MoSnHfTe6 (P-1) was studied in ML-r2SCAN+rVV10, where its formation energy per atom equals -0.43 eV per atom.